{"compound": "triclinic LiRb2K3SbAsS8", "space_group": "P1, no. 1", "method": "ML-r2SCAN+rVV10", "effective mass of electrons [mₑ]": 1.59}
{"compound": "Na(NH3)2Cl", "space_group": "C2/c", "method": "ML-r2SCAN+rVV10", "effective mass of electrons [mₑ]": 0.49}